Values estimated by a neural network for known or invented materials.

a Co3Tl/a-ZrO2 gate stack was studied in ML-r2SCAN meta-GGA (remark: a learned potential made the glass; this method failed a lab check), where its eWF equals 4.17 eV.
Within ML-r2SCAN meta-GGA, crystalline Ir3W on amorphous HfSiO4 (remark: a learned potential made the glass; this method failed a lab check) is found to have an eWF of 5.08 eV.
Within ML-r2SCAN meta-GGA, a CoTa/a-SiO2 gate stack (remark: a learned potential made the glass; this method failed a lab check) is found to have an eWF of 4.02 eV.
Within ML-r2SCAN meta-GGA, a Zn3Hf/a-HfSiO4 gate stack (remark: a learned potential made the glass; this method failed a lab check) is found to have an eWF of 3.99 eV.